ML estimates for known or invented materials (not first-principles results):

monolayer GaSe on Ga(010)
functional: ML-r2SCAN+rVV10 with HSE06 band edges
remark: this method failed a lab check
n-SBH: 1.03 eV

carbon (C) (P6$_3$/mmc, hexagonal), dilute substitutional F atom ($\mathrm{F_{C}}$)
functional: ML-r2SCAN+rVV10
heat of solution with respect to the pure elemental solute: 4.60 eV